At the ML-r2SCAN, quasi-harmonic to first order level, calcium beryllium germanide (CaBe2Ge2) (P4/nmm, #129) shows a mean linear thermal expansion coefficient at 300 K from r2SCAN of 14.9 ppm/°C. According to ML-r2SCAN, Co2GeAs (Amm2, #38) has a compression modulus of 162 GPa. According to ML-r2SCAN, intermetallic TaNbIr6 (110) (Fm-3m, #225) has an E_vac − EF of 4.52 eV. At the ML-r2SCAN with HSE06 band edges level, Pd3P on AlGaN2(000-1) (remark: this method failed a lab check) shows an n-SBH of 2.58 eV. At the ML-r2SCAN level, strontium palladium chromium oxide (SrPdCrO5) (P-1, #2) (remark: without LO-TO splitting) shows a maximum zone-center phonon frequency (no LO-TO splitting) of 859 cm^-1. At the ML-r2SCAN+D3 level, glassy Ge13As9Te48S30 (at.%) (remark: a learned potential made the glass) shows a predicted band gap excluding tail states of 1.24 eV. According to ML-r2SCAN with HSE06 band edges, InAlAs2(001) with a RhBi overlayer (remark: this method failed a lab check) has an n-SBH of 0.64 eV. According to ML-r2SCAN, a-Al2O3 with a TaPt overlayer (remark: a learned potential made the glass) has an ideal work of separation with unrelaxed surfaces of 2.36 J/m2. According to ML-r2SCAN, BaTeO3 (Pnma) has a G of 20.8 GPa. According to an ML model of a dielectric-dependent hybrid + SOC, KTaO3/LaGa0.5Sc0.5O3 (substrate: SrSnO3(001)) (remark: this method failed a lab check) has a valence band lineup (KTaO3 measured from LaGa0.5Sc0.5O3) of 0.03 eV. At the ML-r2SCAN level, NiSi on N-terminated diamond(110) shows an energy per unit interface area of 5.07 J/m2. According to ML-r2SCAN+rVV10, glassy Si61N11O13H15 (at.%, 2.371 g/cm3) (remark: a learned potential made the glass) has an E_form of -0.53 eV atom⁻¹. At the ML-r2SCAN level, Ta with Rh in solid solution (700 K) shows an intergranular segregation free energy of -0.60 eV. At the ML-r2SCAN+rVV10 with HSE06 band edges level, single-layer InSe/CoSi2(111) (remark: this method failed a lab check) shows an n-SBH of 0.74 eV. At the ML-r2SCAN with HSE06's shift level, glassy (SiO2)0.87(In2O3)0.13 (remark: a learned potential made the glass; this method failed a lab check) shows a predicted Tauc optical gap of 4.56 eV. According to ML-r2SCAN with hybrid band edges, the SiGe/a-Y0.9Dy0.1O1.29N0.14 interface (remark: a learned potential made the glass; this method failed a lab check; 4f levels left out) has an electron injection barrier of 1.71 eV.